Machine-learning estimates, not calculations

monoclinic HfO2 (P2_1/c, #14), nitrogen–phosphorus defect pair (N_i–P_Hf); ML-predicted hybrid DFT (HSE06) (remark: shallow levels aren't counted); transition level above valence band (+2/0) 2.3 eV